Surrogate-model predictions

estimated HSE06 predicts that the beryllium-lutetium pair (Be_Si–Lu_Si) in low quartz (SiO2) (remark: shallow levels aren't counted) has an ε(-/2-) − Ev of 3.76 eV. surrogate HSE06 predicts that the arsenic-magnesium pair (As_O–Mg_Al) in sapphire (Al2O3) (remark: shallow levels aren't counted) has an ε(+/0) − Ev of 2.39 eV.